Q: What does ML-DFT-r2SCAN give for Ca8Ir2Pd in Cm?
A: The unscreened plasma frequency is 2.27 eV.

Task: estimate the ML-r2SCAN and r2SCAN+rVV10 result for C₄H₈GeO₈ in P2₁/c, #14.
Answer: low-frequency dielectric constant 4.28

Q: What does ML-r2SCAN+rVV10 give for BaMg₂P₂ (0001) [P3̄m1]/Sb₂Te₃ (0001) [R3̄m] (remark: this method failed a lab check)?
A: The W_sep is 0.42 J/m².

Task: estimate the ML-DFT-r2SCAN result for a-Co₈₃Ta₈B₉ (remark: a learned potential made the glass; the modulus is about 15% above a fully relaxed glass's).
Answer: elastic modulus 167 GPa

Task: estimate the ML-r2SCAN+rVV10 result for melt-quenched amorphous Ge₇Sb₃₁Te₂₀Se₄₂ (remark: a learned potential made the glass).
Answer: formation energy -0.12 eV atom⁻¹

Q: What does ML-DFT-r2SCAN give for melt-quenched amorphous Y₀.₃₉Si₀.₃₇Al₀.₂₄O₀.₆₇₄N₀.₆₇₄ (remark: a learned potential made the glass)?
A: The static relative permittivity ε_r is 13.5.

Q: What does ML-r2SCAN+rVV10 give for the Ta-terminated Ta₂N (101̄1)–Pt₃Sn (111) interface (remark: this method failed a lab check)?
A: The W_sep is 4.77 J/m².

Q: What does ML-r2SCAN+U+rVV10 give for ZnCr₂CoO₈ in R3̄, #148?
A: The incompressibility is 70 GPa.

Q: What does ML-r2SCAN+rVV10 give for La₂AsO in Pmmn, #59?
A: The modulus of elasticity in shear is 36.9 GPa.

Q: What does ML-DFT-HSE06 give for Ag₂MgSiTe₄(001) surface in I4̄2m, #121 (from the bulk band edges)?
A: The ionization energy is 5.14 eV.

Q: What does ML-RPBE give for MgTi₃Te₆(211) surface in Imm2, #44?
A: The energy of hydrogen adsorption with the revised Perdew–Burke–Ernzerhof (RPBE) functional is 0.29 eV.

Task: estimate the ML model of a dielectric-dependent hybrid+SOC result for the K₀.₅Na₀.₅Ta₀.₅Nb₀.₅O₃–Ca₀.₅Pb₀.₅Hf₀.₅Ge₀.₅O₃ heterointerface, (001) orientation, at the in-plane lattice constant of Ba₀.₅Pb₀.₅Zr₀.₅Ti₀.₅O₃ (remark: this method failed a lab check).
Answer: conduction band offset E_c(Ca₀.₅Pb₀.₅Hf₀.₅Ge₀.₅O₃) − E_c(K₀.₅Na₀.₅Ta₀.₅Nb₀.₅O₃) 1.98 eV

Task: estimate the ML-DFT-r2SCAN result for Au₂Al₃O₆ in P6̄2m, #189.
Answer: modulus of elasticity in shear 61 GPa

Task: estimate the ML-DFT-r2SCAN result for Cd₂ZnSe₃ in P321, #150.
Answer: ε_∞ 6.65

Task: estimate the ML-DFT-r2SCAN result for Ce₃ReN₆ in Cmc2₁, #36.
Answer: room-temperature resistivity 157 micro-ohm cm

Task: estimate the ML-DFT-r2SCAN result for ReMg₈ in C2/m, #12.
Answer: estimated energy gap 0.00 eV

Task: estimate the ML model of the study of adsorption in HSE06 (starting from r2SCAN's structures) result for Fe₃Ni₄Te₄Rh₂₁(001) surface in C2/m, #12.
Answer: energy of hydrogen adsorption with the Heyd–Scuseria–Ernzerhof (HSE06) functional -0.31 eV

Task: estimate the ML-r2SCAN+D4 result for Sc₄AgAl in C2/m, #12.
Answer: estimated energy gap 0.00 eV

Q: What does ML-r2SCAN+rVV10 with HSE06 band edges give for the corundum-type Ga₂O₃ (011̄2)–Sr (001) interface?
A: The Schottky barrier to the conduction band is 0.30 eV.

Q: What does ML-r2SCAN+rVV10 give for Al₅Te₂HSe₅ in P4₂/mmc, #131?
A: The hole effective mass m_p* is 1.41 m_e.

Q: What does ML-r2SCAN, without spin-orbit coupling, averaged at 300 K, over all directions give for GaAlSeS in R3m, #160?
A: The direction-averaged hole mass is 0.50 m_e.

Q: What does ML-DFT-r2SCAN give for Sr₂AgSi₃(001) surface in Fddd, #70?
A: The surface formation energy is 1.08 J/m².

Task: estimate the ML-r2SCAN+rVV10 with HSE06 band edges result for Ni₃Sn₄ (001) [C2/m] deposited on ZnRh₂O₄ (100) [Fd3̄m] (remark: this method failed a lab check).
Answer: Schottky barrier to the conduction band 1.62 eV

Task: estimate the ML-r2SCAN+rVV10 result for P21/m TaS3(10-2) on Pm-3m ThRh3(100) (remark: this method failed a lab check).
Answer: W_sep 2.46 J/m²

Task: estimate the ML-r2SCAN+U result for CrVWO₆ in I4mm, #107.
Answer: ε_∞ 6.65

Q: What does ML-r2SCAN+rVV10 give for the Rb₂BrF(H₂O) bilayer (remark: this method failed a lab check)?
A: The work of separation W_sep is 0.436 J/m².

Q: What does ML-DFT-r2SCAN give for Ti3La on amorphous HfO2 with 4.5 O/nm² between them (remark: a learned potential made the glass; this method failed a lab check)?
A: The WF_eff is 3.35 eV.

Task: estimate the ML-DFT-HSE06 result for Ni₂Mn₂SSe₂F₂ in P3̄, #147.
Answer: ε_∞ 6.92

Q: What does ML-r2SCAN+rVV10 with HSE06 band edges give for a lanthanum vacancy in LaAs₃S₄ in Cc, #9 (growth conditions most conducive to defect formation) (remark: further charges may be stable)?
A: The defect formation energy at mid-gap is 1.75 eV.

Task: estimate the ML-r2SCAN with HSE06 band edges result for sulfur-site bromine in KNaGdScS₄ in P2/m, #10 (remark: further charges may be stable).
Answer: (0/-) acceptor level above the valence band 3.04 eV

Task: estimate the ML-DFT-r2SCAN result for a-SiO₂/a-HfO₂ (oxide layer: 75% Ba + 25% Cu) (remark: a learned potential made the glass; this method failed a lab check; the HfO2 is largely crystalline).
Answer: threshold voltage shift -1.281 V

Task: estimate the ML-r2SCAN with HSE06 band edges result for cadmium-site indium in Cu₂CdSnSe₃S in Cm, #8 (remark: further charges may be stable).
Answer: (+/0) donor level above the valence band 0.72 eV